{"compound": "LuIn3S4Cl4", "space_group": "Pmmn, No. 59", "method": "ML-r²SCAN+rVV10", "vibrational Helmholtz free energy at 100 K [meV/atom]": 27.8}
{"compound": "NaCoTc2O8", "space_group": "C2/m, No. 12", "method": "ML-r²SCAN+U", "best-axis ρλ [×10⁻¹⁶ Ω m²]": 57.6}
{"compound": "Zr3Sn2Se8", "space_group": "C2/m", "system": "Nb on Zr's site", "method": "ML-HSE06", "remark": "further charges may be stable", "(0/−1) defect level below the bottom of the conduction band [eV]": 0.16}
{"compound": "ScPd2", "space_group": "Immm, No. 71", "method": "ML-r2SCAN", "vibrational Helmholtz free energy at 200 K [meV/atom]": 0.9}
{"compound": "CuNiP2O7", "space_group": "P-1", "system": "at 300 K", "method": "ML-r²SCAN+U", "50% thermal conductivity accumulation frequency [cm-1]": 67.9}
{"compound": "In0.8125Ga0.1875As/Cd0.875Mg0.125S0.3125Se0.6875 on InP(001)", "method": "ML-HSE06 + spin-orbit coupling", "estimated bandgap of Cd0.875Mg0.125S0.3125Se0.6875 [eV]": 1.74}
{"compound": "Y2MgCo3", "space_group": "P-3m1, No. 164", "method": "ML-r2SCAN", "wavelength of the dip in R(λ) [nm]": 522}
{"compound": "Co2Ir3", "space_group": "R-3m, No. 166", "method": "ML-r2SCAN", "reflectance (λ = 633 nm) [%]": 76.0}
{"compound": "Hf2TaC3", "space_group": "C2/m, No. 12", "method": "ML-r2SCAN", "width of the hyperbolic region [eV]": 0.000}
{"compound": "Ta (111)/MgO (100)", "method": "ML-r²SCAN+rVV10 with HSE06 band edges", "remark": "this method failed a lab check", "p-type barrier height [eV]": 4.68}
{"compound": "Ba2Sr4Ga14Si3Sn7", "space_group": "P-4m2, No. 115", "method": "ML-r2SCAN", "ε2^inter(0.5 eV)": 54}
{"compound": "Co2Sn2C", "space_group": "P-3m1", "method": "ML-r2SCAN", "largest local moment [Bohr magnetons]": 0.52}
{"compound": "CsNaPuPtO4", "space_group": "P-1, No. 2", "method": "ML-r²SCAN+rVV10 shifted to the HSE06 gap", "direct absorption coefficient at 589 nm [per μm]": 0.7}
{"compound": "Ba2ZnAs2", "space_group": "Ibam, No. 72", "method": "ML-r²SCAN+rVV10", "vibrational Helmholtz free energy at 100 K [meV/atom]": 12.8}
{"compound": "Sr3Cu3In", "space_group": "C2/m", "method": "ML-r2SCAN", "ρλ product along the least favorable axis [×10⁻¹⁶ Ω m²]": 43.5}
{"compound": "GaNiIr9Ru", "space_group": "P-42m", "method": "ML-r2SCAN", "second-order elastic constant C12 [GPa]": 237}
{"compound": "ordered Hg0.125Cd0.875Se", "space_group": "F-43m, No. 216", "system": "hydrogen interstitial, in the growth that favours it most", "method": "ML-r²SCAN+rVV10 with HSE06 band edges", "remark": "further charges may be stable", "formation energy at the VBM for charge state -1 [eV]": 3.51}
{"compound": "YSbRuO6", "space_group": "P-31c, No. 163", "method": "ML-r2SCAN", "isochoric specific heat capacity (298 K) [J g⁻¹ K⁻¹]": 0.411}
{"compound": "Cu2MgSiO5", "space_group": "C2/m, No. 12", "method": "ML-r²SCAN+U", "fractional change in magnetic moment per fractional change in volume": 0.06}
{"compound": "YAgOTe", "space_group": "P4/nmm", "method": "ML-r2SCAN", "hole effective mass including the polaron correction [m₀]": 0.82}
{"compound": "ordered CaZn0.5Mg3.5", "space_group": "P-4m2, No. 115", "method": "ML-r2SCAN", "largest principal plasma frequency [eV]": 5.94}
{"compound": "RbLuSe2 (0001) with a CaO (100) overlayer", "method": "ML-r²SCAN+rVV10 with HSE06 band edges", "band offset CBM(CaO) − CBM(RbLuSe2) [eV]": -0.69}
{"compound": "WPd2Pt", "space_group": "P4mm, No. 99", "method": "ML-r2SCAN", "ε2^inter(1.25 eV)": 37.9}
{"compound": "Hf2TiN3", "space_group": "I4/mmm", "method": "ML-r2SCAN", "second-order elastic constant C12 [GPa]": 169}